ML estimates for known or invented materials

We ran ML-DFT (r2SCAN) on Ca3Ir2Ge7 (Cmmm) and found that its estimated band gap is 0.00 eV.

When the a-SiO₂/a-HfO₂ heterostructure with a ternary oxide interlayer of 50 cation% In and 50 cation% Yb is calculated with ML-DFT (r2SCAN) (remark: a learned potential made the glass; this method failed a lab check; the HfO2 is largely crystalline), the threshold shift is -0.173 V.

When amorphous Y84W16 oxynitride with 29% N is calculated with ML-r2SCAN+rVV10 (remark: a learned potential made the glass), the Young's modulus is 105 GPa.

We ran ML-DFT (r2SCAN) on amorphous Al46Te34Si20 (remark: a learned potential made the glass) and found that its static dielectric constant is 13.3.